NiGeRuO5 in P-4m2 by ML-r2SCAN+U and HSE06 => static k value 11.6
non-crystalline Nb2O5/Ta2O5/Y2O3-doped GeO2 (11.2 mol% Nb2O5, 8.1 mol% Ta2O5 and 5 mol% Y2O3) by ML-r2SCAN+rVV10 (remark: a learned potential made the glass) => Young's modulus (Y) 61 GPa